Machine-learning estimates, not calculations

Q: What does ML-HSE06 give for Se_Te–V_Te pair, q = 0 in CdTe (space group F-43m) (zinc-blende)?
A: The long-range migration barrier is 1.79 eV.

Task: estimate the estimated HSE06 result for W_int(+2) in SiC (space group F-43m) (3C).
Answer: energy barrier for diffusion (excluding formation) 2.27 eV